| Crystal | Symmetry | Functional | Predicted bandgap [eV] |
|---|---|---|---|
| Ba2Cu2Ta2O7 | P1 | ML-r²SCAN+U | 0.45 |
| SrLa2Zr6GaN8O4 | Cmcm | ML-r2SCAN | 0.00 |